Estimates from a network trained on simulations

ML-DFT (r2SCAN) gives one germanium and one manganese atom with their lattice sites swapped in Ge₂Mn₂Y (I4/mmm) (charge: 0) an energy to exchange two nearby atoms of 2.57 eV.

ML-DFT (r2SCAN) gives La2RhPt9 (I4/mmm) a plasma frequency of 3.45 eV.

ML-r²SCAN+rVV10 with HSE06 band edges predicts that Sb(0001)/single-layer SnSe (remark: this method failed a lab check) has an electron barrier of 0.89 eV.

ML-r²SCAN+rVV10 with HSE06 band edges gives a F atom occupying a Se lattice site in arsenic(III) selenide (As₂Se₃) (P2₁/c) (remark: further charges may be stable) a transition level above valence band (0/-1) of 1.37 eV.

ML-r²SCAN with HSE06's shift gives amorphous Ge18In4S59Te19 (remark: a learned potential made the glass; this method failed a lab check) an estimated Tauc gap of 1.41 eV.

ML-r²SCAN with HSE06's shift gives amorphous W36Ta35Mo29 oxide (remark: a learned potential made the glass; this method failed a lab check) an estimated Tauc gap of 3.98 eV.

an ML model of the study of adsorption in HSE06+D4 (starting from r²SCAN's structures) gives the (111) surface of Pd₃Sn (Pm3̄m) an adsorption energy of CO by HSE06+D4 of -1.90 eV.

ML-r²SCAN with HSE06's shift predicts that amorphous Ga₃₂Sb₃₅Te₃₃ (at.%) (remark: a learned potential made the glass; this method failed a lab check) has an estimated Tauc gap of 0.51 eV.